Predictions of a model fitted to DFT for real and hypothetical materials (not first-principles results)

Ba6Ca2GaCu [R32]
functional: ML-r²SCAN
estimated band gap: 0.00 eV

a-SiO2/a-HfO2 (oxide layer: 50% Ac + 50% U)
functional: ML-r²SCAN
remark: a learned potential made the glass; this method failed a lab check; the HfO2 is largely crystalline
threshold shift: -0.335 V